Estimates from a network trained on simulations for materials that may not exist:

SrPt3Al9 in R32 | ML-r²SCAN | predicted energy band gap 0.00 eV
tetragonal germanium dioxide (100) contacted by CoPt (101) | ML-r2SCAN+rVV10 with HSE06 band edges (remark: this method failed a lab check) | electron barrier height 0.54 eV
crystalline IrPd on amorphous Al2O3 with 2 O/nm² between them | ML-r²SCAN (remark: a learned potential made the glass) | unrelaxed interfacial separation energy per unit area 1.46 J/m2
Ag4 Bi3 Mg3 O21 Pt3 in #1 | ML-r²SCAN | ħω_p 0.68 eV
CsLuMgSe3 in Cmcm | ML-r2SCAN+rVV10 (remark: without LO-TO splitting) | top zone-centre optical mode 326 cm-1
ZnSSe (93.75% Se)/AlAsSb (31.25% Sb), pseudomorphic on In₀.₂₅Al₀.₇₅As(001) | ML-HSE06 + spin-orbit coupling (remark: this method failed a lab check) | valence band discontinuity ΔEv (positive if higher in the first layer) -0.91 eV
amorphous Ga₃₇.₈Ta₁.₆O₆₀.₆ | an ML model of a learned potential | mass density 4.47 g/cm3
amorphous SbSe (atomic ratio Sb:Se = 18:82) | ML-HSE (remark: a learned potential made the glass) | predicted Eg (without band tails) 1.57 eV
Ga2 Hf3 La4 N10 in #5 | ML-r²SCAN | r2SCAN electronic dielectric constant 8.2
CaMnIF3 in Cm | ML-r²SCAN | formation energy from the elements -2.98 eV/atom
SnTeO4 in P21 | ML-r²SCAN | electronic contribution to the dielectric constant 4.61
BaTi10O20 in P-1, (010) surface, from the bulk band edges | ML-HSE | ionization energy 4.10 eV
Mo2 O11 Ta2 in #166 | ML-DD-r2SCANH with spin-orbit coupling | predicted energy band gap 4.89 eV
K2 Sn1 Zn1(101̄2) surface in #194 | ML-RPBE | RPBE-calculated hydrogen adsorption energy ΔE_H* -0.04 eV
Br7 S1 Ta3 in #8, Te_{Br}, under the most favorable growth conditions for the defect | ML-r2SCAN+rVV10 with HSE06 band edges (remark: further charges may be stable) | formation energy for EF in the middle of the band gap 0.48 eV
B2 Fe6 Ge1(221̄) surface in #12 | ML-r²SCAN | WF 4.72 eV